Machine-learning estimates, not calculations

Crystal, Space group, System, Functional, Remark, Result
sphalerite-type CdTe, -, Re_Cd–P_Cd, surrogate HSE06, -, binding energy of the complex (> 0 is attractive) for neutral defects 0.53 eV
baddeleyite (ZrO2), -, H_i–As_O, surrogate HSE06, -, binding energy of the complex (> 0 is attractive) for (As_O–H_i)^•• formed from As_O^• + H_i^• 0.53 eV
periclase (MgO), -, V_Mg–Ni_Mg, surrogate HSE06, shallow levels aren't counted, trap depth E_c − E_t (-/0) 5.23 eV
rutile SnO2, P42/mnm, C on O's site next to Ca on Sn's site, surrogate HSE06, -, binding energy of the complex (> 0 is attractive) for (C_O–Ca_Sn)^× formed from C_O^•• + Ca_Sn′′ 2.34 eV
theta-Al2O3, -, In_Al–Ga_O, ML-HSE06, -, binding energy of the complex (> 0 is attractive) for (Ga_O–In_Al)^• formed from Ga_O^• + In_Al^× 0.46 eV
monoclinic HfO2, P21/c, Na_i–In_Hf, ML-predicted HSE06, -, binding energy of the complex (> 0 is attractive) for (In_Hf–Na_i)′′ formed from In_Hf′ + Na_i′ 0.39 eV
diamond cubic Si, Fd-3m, Fe_i–Pt_Si, ML-predicted HSE06, -, binding energy of the complex (> 0 is attractive) for neutral defects 0.99 eV
2H-MoS2, P63/mmc, B on Mo's site next to Se on S's site, ML-HSE06, shallow levels aren't counted, acceptor ionization energy (-/0) 0.21 eV